Machine-learning estimates for real and hypothetical materials.

| compound | space group | system | functional | remark | result |
|---|---|---|---|---|---|
| KSrGeNbO$_{6}$ | F-43m | - | ML-r2SCAN | - | ε$_{inf}$ 4.59 |
| RuLu$_{2}$ | P6$_{3}$/mmc | neutral V$_{Lu}$, Lu-rich regime | ML-r2SCAN | - | formation energy 2.48 eV |
| BiAsTeSe2 | R3m | at 300 K | ML-r2SCAN+rVV10 | - | monoisotopic lattice thermal conductivity 1.40 W m⁻¹ K⁻¹ |
| MgO–SiO$_{2}$ glass (52 mol% MgO, 48 mol% SiO$_{2}$) | - | - | ML-r2SCAN+rVV10 | a learned potential made the glass | density ρ 2.77 g cm⁻³ |
| SnZn$_{5}$S$_{6}$ | C2/m | (001) surface | ML-r2SCAN | - | E$_{surf}$ 0.23 J m-2 |
| amorphous S20In18Te30Se32 | - | - | ML-r2SCAN+rVV10 | a learned potential made the glass | density ρ 5.05 g cm⁻³ |
| VRh$_{2}$CsO$_{6}$ | I-4m2 | - | ML-r2SCAN+U | - | formation enthalpy -1.65 eV atom⁻¹ |
| Cs$_{5}$Se$_{3}$ | I4/m | - | ML-r2SCAN | - | G 6.6 GPa |
| Rb$_{7}$CNBr$_{6}$ | P1 | - | ML-HSE06 | - | predicted bandgap 5.36 eV |
| KGd3IBrO4 | P4/mmm | - | ML-r2SCAN+rVV10 | - | effective mass of electrons 1.62 mₑ |
| C$_{10}$H$_{12}$N$_{2}$O$_{6}$SZn | C2/c | - | ML-HSE06 | - | predicted bandgap 3.99 eV |
| Cs6Ta5NbBrF35 | P1 | - | ML-r2SCAN+rVV10 | - | B$_{0}$ 16.5 GPa |
| Ti8NbSc | P4/m | - | ML-r2SCAN | - | B$_{0}$ 103 GPa |
| Fm-3m Rb2PbCl6(111) on P63/mmc RhTe(10-10) | - | - | ML-r2SCAN+rVV10 | this method failed a lab check | work of separation per unit area 0.38 J m-2 |
| PdSn$_{4}$ on top of InGaAs$_{2}$ (110) | - | - | ML-r2SCAN with HSE06 band edges | this method failed a lab check | n-SBH 0.07 eV |
| IrSi (010) [Pnma]/InGaAs$_{2}$ (100) [P-4m2] [zincblende (110)] interface, fit 2 | - | - | ML-r2SCAN+rVV10 | this method failed a lab check | work of separation per unit area 1.78 J m-2 |
| amorphous Ge28Sb22S32Se18 | - | - | ML-r2SCAN with HSE06's shift | a learned potential made the glass; this method failed a lab check | predicted optical band gap (Tauc) 0.97 eV |
| β-Al1.25In0.25Ga0.5O3/β-Al0.25Ga1.75O3 on β-LuInO3(010) | - | - | an ML model of a dielectric-dependent hybrid + SOC | this method failed a lab check | CBO (β-Al$_{0.25}$Ga$_{1.75}$O$_{3}$ − β-Al$_{1.25}$In$_{0.25}$Ga$_{0.5}$O$_{3}$) -0.49 eV |
| ordered BeGeSb$_{0.5}$P$_{1.5}$ | C2 | - | ML-r2SCAN+rVV10 | - | hole effective mass m$_{h}$* 0.314 mₑ |
| Al$_{5}$Au$_{7}$Y | Imm2 | - | ML-r2SCAN | - | r2SCAN plasma frequency 4.16 eV |
| RbInSnCl6 | P312 | - | ML-r2SCAN+rVV10 | - | formation enthalpy -1.54 eV atom⁻¹ |
| Ti$_{3}$Sc$_{2}$MgLa$_{2}$ | Imm2 | - | ML-r2SCAN, quasi-harmonic to first order | - | direction-averaged linear expansion coefficient α$_{L}$(300 K) computed with the r2SCAN functional 10.9 10⁻⁶/K |
| Hf in Al at 550 K | - | - | ML-r2SCAN | - | GB segregation free energy -0.33 eV |
| NiP$_{3}$ on top of Si (110), with As segregation | - | - | ML-r2SCAN with HSE06 band edges | this method failed a lab check | n-SBH 0.15 eV |
| NaCs$_{2}$F$_{6}$ | Fm-3m | - | ML-r2SCAN | - | formation enthalpy -2.11 eV atom⁻¹ |
| Co (0001)/NaTaO$_{3}$ (001) | - | - | ML-r2SCAN+rVV10 | this method failed a lab check | interface separation energy 1.19 J m-2 |
| PdGeS | Pca2$_{1}$ | N$_{S}$ | an ML model of the study of a defect (r2SCAN+rVV10, against HSE06's band edges) | further charges may be stable | defect formation energy at mid-gap under the most favorable growth conditions 3.48 eV |
| amorphous Ge62Si38 oxynitride with 26% N | - | - | ML-r2SCAN | a learned potential made the glass | total dielectric constant (electronic + ionic) 6.77 |
| YSe$_{2}$H | P2$_{1}$/m | - | ML-r2SCAN | - | predicted bandgap 2.06 eV |
| Y3Th2Sc9Sn4Te6 | P63/mmc | - | ML-r2SCAN+rVV10 | - | B$_{0}$ 75 GPa |
| Zr$_{0.74}$Ca$_{0.26}$O$_{1.33}$N$_{0.27}$ glass | - | - | ML-r2SCAN with HSE06's shift | a learned potential made the glass; this method failed a lab check | predicted optical band gap (Tauc) 3.79 eV |
| PrHg (100) [Pm-3m]/LiAlSi (110) [F-43m] interface | - | - | ML-r2SCAN+rVV10 | this method failed a lab check | work of separation per unit area 1.94 J m-2 |